formula; method; remark; work of separation [J/m²]
Cmc21 Cs2Se3(010) on R-3m RbTbSe2(0001); ML-r2SCAN+rVV10; this method failed a lab check; 0.50
monoclinic Bi2In4S9 (001)/cubic Si (111) interface, lattice match 3; ML-r2SCAN+rVV10; this method failed a lab check; 1.71
cubic Ca (110)/hexagonal PbI2 (0001) [4H polytype] interface; ML-r2SCAN+rVV10; this method failed a lab check; 1.23
P4/mmm MnIr(110) on R-3m Sb2Te3(0001); ML-r2SCAN+rVV10; this method failed a lab check; 1.95
SiC (110) [F-43m]/cubic BeTe (100) interface; ML-r2SCAN+rVV10; this method failed a lab check; 1.74
cubic HoTl (111)/tetragonal Pr2O2Te (102) interface; ML-r2SCAN+rVV10; this method failed a lab check; 1.30
tetragonal ThOS (001)/tetragonal HfO2 (001) interface, lattice match 2; ML-r2SCAN+rVV10; this method failed a lab check; 1.04
orthorhombic InPO4 (010)/cubic SrO (100) interface; ML-r2SCAN+rVV10; this method failed a lab check; 0.55
rhombohedral MgPdF6 (01-12)/rhombohedral KDyS2 (10-14) interface; ML-r2SCAN+rVV10; this method failed a lab check; 0.88
rhombohedral Ba2BiSbO6 (01-12)/cubic Ir3Ge7 (100) interface; ML-r2SCAN+rVV10; this method failed a lab check; 1.32
hexagonal AuSn (0001)/cubic CdTe (110) interface; ML-r2SCAN+rVV10; this method failed a lab check; 0.83
Fd-3m Ge(100) on R-3c InF3(0001); ML-r2SCAN+rVV10; this method failed a lab check; 0.93
Imma Zn2SnO4(010) [spinel (110)] on Cmme Pb2OClF(001), fit 2; ML-r2SCAN+rVV10; this method failed a lab check; 1.11
I41md NbP(001) on P6/mmm YSi2(11-20); ML-r2SCAN+rVV10; this method failed a lab check; 3.28
P4/mmm CuAu(101) on R-3m GaGeTe(0001), fit 2; ML-r2SCAN+rVV10; this method failed a lab check; 0.63
hexagonal LaGa2 (0001)/tetragonal PbTiO3 (100) interface; ML-r2SCAN+rVV10; this method failed a lab check; 2.51
P-3m1 MgCl2(0001) on P42/ncm AuI(001); ML-r2SCAN+rVV10; this method failed a lab check; 0.16
tetragonal IrO2 (110)/orthorhombic SrH2 (001) interface; ML-r2SCAN+rVV10; this method failed a lab check; 2.38
cubic CaO (100)/tetragonal ThOS (001) interface; ML-r2SCAN+rVV10; this method failed a lab check; 0.43
orthorhombic Pd7Se4 (100)/cubic NaBr (110) interface; ML-r2SCAN+rVV10; this method failed a lab check; 0.72
cubic SmRh (111)/cubic Co2MnGa (100) interface, lattice match 2; ML-r2SCAN+rVV10; this method failed a lab check; 3.75
Pm-3m YbPd(111) on Pnma Ni2Si(100); ML-r2SCAN+rVV10; this method failed a lab check; 3.38
cubic ScPdSb (110)/orthorhombic GeF2 (101) interface; ML-r2SCAN+rVV10; this method failed a lab check; 1.05
trigonal SiTe2 (10-10)/orthorhombic Ta5B6 (111) interface; ML-r2SCAN+rVV10; this method failed a lab check; 2.18
cubic Sr3SnO (100)/cubic VTc (110) interface; ML-r2SCAN+rVV10; this method failed a lab check; 2.14
cubic HfMo2 (111)/cubic Li2O (111) interface; ML-r2SCAN+rVV10; this method failed a lab check; 1.42
Fm-3m SrF2(110) on Fm-3m Rh(100); ML-r2SCAN+rVV10; this method failed a lab check; 0.81
tetragonal BiOI (001)/trigonal BaSb2O6 (11-20) interface; ML-r2SCAN+rVV10; this method failed a lab check; 0.26
tetragonal NbO2 (100)/cubic BN (110) interface; ML-r2SCAN+rVV10; this method failed a lab check; 1.02
Pnma Co2Si(101) on P63mc AlN(11-20), fit 2; ML-r2SCAN+rVV10; this method failed a lab check; 2.42
cubic Mg3P2 (110)/cubic ZrCoBi (110) interface; ML-r2SCAN+rVV10; this method failed a lab check; 1.89
P-62m Yb3Si5(10-11) on Fm-3m CaO(100); ML-r2SCAN+rVV10; this method failed a lab check; 0.97